{"compound": "lutetium niobate(011) surface", "space_group": "Cmcm, orthorhombic", "method": "ML-r2SCAN+U", "ionisation energy [eV]": 7.29}
{"compound": "Zn4Ni8Sb6O27(110) surface", "space_group": "Pmm2, orthorhombic", "method": "ML-r2SCAN+U+rVV10", "ionisation energy [eV]": 6.17}